Estimates, from a fitted model

ML-estimated volume per atom V₀ [Å³]:
HoTlHgSb2S3 | 26
Li3NiSi2BrO6 | 12.3
CeAgP2 | 20
Mn0.051Co0.969Se (space group P4/nmm) | 17.8
AlH4O2F3 | 8.3
NaH6BrO7 | 10.4
NbPt2.1Ir0.9 | 15.1
Ce0.5La0.5P5O14 | 13.6
Ca2Sb5HO10 | 16.0
orthorhombic Cu4FePbSe6Sm (space group Pmc21) | 21
CuLi6C6BrNO4 | 12.9
TbLiW2O8 | 12.3
Y(FeO2)3 | 11.5
Li16In3Fe3Si2O21 | 9.7
Sr0.15Ca2.85Tl2O6 | 14.1
LuAu3As7 | 21